Estimates, from a fitted model

compound | ML-estimated bandgap [eV]
Ta₂Tl₄Te₁₁: 0.48
NaAlW₂O₈ (sodium aluminum tungstate): 4.2
CuCr₀.₀₉Mo₀.₉₁O₄: 2.0
Cu7SiSe5Cl: 1.7
KCuSeF: 1.4
BaNi₂F₆: 5.2
Rb₂TcCl₆ (rubidium hexachlorotechnetate(IV)): 2.2
ScCsTe₂: 1.8
Rb2Zn3Te4: 2.6
LaAl₉Ga₃PO₂₂: 6.5
NaLuTe2: 2.3
SiAg₂SeS₂: 2.4
Nd(CuSe)₃: 1.1
CsPbI₀.₉₆Br₂.₀₄: 2.2
EuCdSiS₄: 2.6
Zn5Te0.12S3.88Se: 3.1
Dy₃Ti₆O₁₆: 3.3
Mn0.59Sb0.41O2: 1.9
SrReH9: 3.7
Pd(ClO₃)₂ [Pbca]: 2.4
Sn₀.₉₃B₀.₀₇O₂: 3.9
Cs₂Sn₂Mg₃S₈: 3.0
Na₀.₇₅Cs₀.₂₅SrAs: 1.2
Fe4GeC4 [P63mc]: 0.8